crystal	symmetry	method	remark	highest phonon wavenumber at q = 0 (without LO–TO splitting) [1/cm]
La4SnAsS2	P2/m	ML-r2SCAN+rVV10	without LO-TO splitting	222